Rough figures, taken from calculations and perturbed at random

HfO2 (space group Pca21), La on Hf's site next to Y on Hf's site; approximate HSE06 (remark: the host may rearrange around La_Hf–Y_Hf(+2); the host may rearrange around La_Hf–Y_Hf(+1)); (2+/+) double donor level above the valence band 1.08 eV